Machine-learning estimates, not calculations

Formula	Space group	Case	Theory	Result
SiGe	F-43m	mobile interstitial Cd, q = +2, ordered zinc-blende	estimated r2SCAN	rate-limiting migration barrier 0.58 eV
Al2O3	R-3c	Re_Al with a neighbouring V_Al in the -4 charge state, corundum	estimated HSE06	long-range migration barrier 2.66 eV
BAs	F-43m	Na_B with a neighbouring V_B in charge state +1, zinc-blende	ML-predicted r2SCAN	diffusion barrier 3.47 eV
InP	F-43m	W_In-V_In pair with charge -2, zinc-blende	ML-predicted r2SCAN	energy barrier for diffusion (excluding formation) 2.21 eV
Si3N4	P63/m	migration of interstitial carbon, β-phase, charge -2	ML-predicted HSE06	kinetic barrier to long-range diffusion 1.08 eV
Cu2O	-	diffusing Sn interstitials in charge state +4, cuprite	ML-r2SCAN	kinetic barrier to long-range diffusion 1.25 eV
ZnO	P63mc	mobile interstitial Pt carrying total charge +2, wurtzite	ML-r2SCAN	energy barrier for diffusion (excluding formation) 1.24 eV
Si2N2O	Cmc21	interstitial Mo diffusion, orthorhombic, charge 0	ML-predicted r2SCAN	hopping barrier for long-range diffusion 0.66 eV
CaF2	Fm-3m	Re interstitial [+3], fluorite-type	ML-r2SCAN	hopping barrier for long-range diffusion 2.64 eV
rock-salt ZrN	-	Cl_Zr with a neighbouring V_Zr	surrogate r2SCAN	hopping barrier for long-range diffusion 3.2 eV
SiO2	P3221	migration of interstitial Ge, α-quartz, charge -2	ML-r2SCAN	diffusion barrier 1.06 eV
GeO2	-	mobile interstitial Co, q = +1, α-quartz	surrogate r2SCAN	migration barrier 0.31 eV
TiSi2	Fddd	Mo_Si–V_Si complex, C54	ML-estimated r2SCAN	activation energy for migration 2.01 eV
C	-	Si(C) diffusing via V(C) in the -1 charge state, diamond-cubic	ML-predicted HSE06	migration barrier 7.82 eV
In2O3	-	substitutional W on the In sublattice diffusing with a In vacancy carrying total charge 0, bixbyite	ML-predicted r2SCAN	kinetic barrier to long-range diffusion 3.31 eV
hexagonal La2O3	-	vacancy-mediated Cl_O (V_O partner) carrying total charge +3	ML-r2SCAN	diffusion barrier 1.42 eV
CdTe	F-43m	Co_i [+1], zinc-blende	estimated HSE06	energy barrier for diffusion (excluding formation) 0.43 eV
monoclinic ZrO2	-	Se on the O site paired with a O vacancy in charge state 0	ML-estimated r2SCAN	migration energy 2.84 eV
litharge-type SnO	-	Ta in interstitial configuration, q = +2	estimated r2SCAN	long-range migration barrier 1.13 eV
germanium	-	vacancy-mediated O_Ge (V_Ge partner) [-2]	ML-r2SCAN	activation energy for migration 1.21 eV
anatase TiO2	-	Ru atom at an interstitial site carrying total charge +3	ML-estimated r2SCAN	migration barrier 1.4 eV
BN	P63/mmc	0 state of Al_int, hexagonal	ML-predicted r2SCAN	long-range migration barrier 0.37 eV
Y3Al5O12	Ia-3d	Br migration by the interstitial mechanism, garnet, charge -1	estimated r2SCAN	energy barrier for diffusion (excluding formation) 1.05 eV
4H-SiC	-	K_Si + V_Si complex with charge +1	estimated r2SCAN	rate-limiting migration barrier 4.85 eV